Estimated by a model fitted to DFT

According to surrogate r2SCAN, interstitial P atoms with charge -1 in Y2O3 (space group Ia-3) (bixbyite) has a kinetic barrier to long-range diffusion of 1.34 eV. According to surrogate r2SCAN, vacancy-mediated In diffusion in SiC (space group F-43m) (3C, on C's site, paired with a vacancy of C, charge -2) has an activation energy for migration of 5.66 eV. According to ML-r2SCAN, mobile interstitial Sc in charge state +3 in litharge-type SnO has a rate-limiting migration barrier of 0.89 eV. According to ML-predicted HSE06, the Ba-on-Hf substitution in the first coordination shell of interstitial O in monoclinic HfO2 has a binding energy (positive if they attract) (Fermi level at the conduction band's bottom) of 0.04 eV. According to estimated r2SCAN, the +2 state of Ge-site Mg with an adjacent Ge vacancy in Ge (diamond-cubic) has a migration barrier of 1.21 eV. According to ML-HSE06, Cl on the N site beside an Ag_B substitution in h-BN (space group P63/mmc) (remark: shallow levels aren't counted) has a location of ε(+2/+1) above the valence band edge of 0.19 eV. At the ML-predicted HSE06 level, the Ge_In-Hf_In pair in InGaZnO4 (space group P2/m) (an ordered alloy) shows a charge-neutral pair binding energy of -0.2 eV. According to ML-r2SCAN, carbon hopping via vacancies in HfSiO4 (space group I41/amd) (zircon-type, on O's site, paired with a vacancy of O, charge +2) has an energy barrier for diffusion (excluding formation) of 2.13 eV.